Machine-learning estimates, not calculations

[estimated r²SCAN+rVV10] Fm-3m Cu(111) on R-3 Te4O9(0001) (remark: this method failed a lab check: work of separation): work of separation = 1.02 J/m²
[estimated r²SCAN+rVV10] C2/m TiO(201) on P4/nmm LaCuOSe(100) (remark: this method failed a lab check: work of separation): work of separation = 1.97 J/m²
[estimated r²SCAN+rVV10] Nb5Te4(110)/cubic ZnS(110) interface (remark: this method failed a lab check: work of separation): work of separation = 0.42 J/m²
[estimated r²SCAN+rVV10] orthorhombic SrZrO3(010)/SrMg2Bi2(0001) interface: work of separation = 1.21 J/m²
[estimated r²SCAN+rVV10] Y2C(0001)/RbPrSe2(10-14) interface (remark: this method failed a lab check: work of separation): work of separation = 0.99 J/m²
[estimated r²SCAN+rVV10] FeNi3(111)/ZrRh3(111) interface: work of separation = 4.32 J/m²
[estimated r²SCAN+rVV10] bcc W(110)/La2Pd2O5(100) interface (remark: this method failed a lab check: work of separation): work of separation = 1.61 J/m²
[estimated r²SCAN+rVV10] hexagonal NbN(10-10)/KAuO2(010) interface (remark: this method failed a lab check: work of separation): work of separation = 0.45 J/m²
[estimated r²SCAN+rVV10] I-42m Ag2ZnSnS4(001) on R3m MoS2(0001): work of separation = 0.39 J/m²
[estimated r²SCAN+rVV10] Ir(111)/hexagonal Co(0001) interface: work of separation = 4.83 J/m²
[estimated r²SCAN+rVV10] TaB2(10-11)/RbNdSe2(10-11) interface (remark: this method failed a lab check: work of separation): work of separation = 0.62 J/m²
[estimated r²SCAN+rVV10] P63/mmc Er(10-10) on R-3m RbSmS2(0001) (remark: this method failed a lab check: work of separation): work of separation = 0.23 J/m²
[estimated r²SCAN+rVV10] Ru(10-10)/Pd4Se(100) interface: work of separation = 4.2 J/m²
[estimated r²SCAN+rVV10] Fm-3m Ir2P(111) on Pnma Ca2SiO4(100) (remark: this method failed a lab check: work of separation): work of separation = 0.83 J/m²
[estimated r²SCAN+rVV10] SmRh(111)/ε-GaSe(0001) interface (remark: this method failed a lab check: work of separation): work of separation = 1.17 J/m²
[estimated r²SCAN+rVV10] B13C2(01-12)/SrRuO3(100) interface: work of separation = 2.96 J/m²